Learned estimates of DFT results for possibly hypothetical materials.

tetragonal BaMgAsF in #129, V_{F}, at the chemical potential limit most favorable to the defect
functional: ML-r²SCAN with HSE06 band edges
remark: further charges may be stable
ΔH_f (E_F = E_VBM + E_g/2): 0.04 eV

orthorhombic Zn2SnO4 in #74, Al_{Sn}, at the chemical potential limit most favorable to the defect
functional: ML-r²SCAN with HSE06 band edges
remark: further charges may be stable
ΔH_f (E_F = E_VBM + E_g/2): 1.16 eV

rhombohedral RbYS2 in #166, Fe_{i}, at the chemical potential limit most favorable to the defect
functional: ML-r²SCAN+rVV10 with HSE06 band edges
remark: further charges may be stable
ΔH_f (E_F = E_VBM + E_g/2): 1.98 eV

orthorhombic MgGeO3 in #63, Al_{Ge}, at the chemical potential limit most favorable to the defect
functional: ML-r²SCAN with HSE06 band edges
remark: further charges may be stable
ΔH_f (E_F = E_VBM + E_g/2): 0.21 eV

monoclinic ScTaO4 in #13, H_{i}
functional: an ML model of the study of a defect (r²SCAN, against HSE06's band edges)
remark: further charges may be stable
ΔH_f of the defect at E_F = E_VBM + E_g/2 in its most favorable growth limit: 0.48 eV

orthorhombic LuNbO4 in #30, O_{i}, at the chemical potential limit most favorable to the defect
functional: ML-r²SCAN with HSE06 band edges
remark: further charges may be stable
ΔH_f (E_F = E_VBM + E_g/2): 2.42 eV

monoclinic Mg2CdTe3 in #9, Ni_{Mg}, at the chemical potential limit most favorable to the defect
functional: ML-r²SCAN+rVV10 with HSE06 band edges
remark: further charges may be stable
ΔH_f (E_F = E_VBM + E_g/2): 0.88 eV

orthorhombic HgGaGeI in #51, H_{i}
functional: an ML model of the study of a defect (r²SCAN+rVV10, against HSE06's band edges)
remark: further charges may be stable
ΔH_f of the defect at E_F = E_VBM + E_g/2 in its most favorable growth limit: 1.31 eV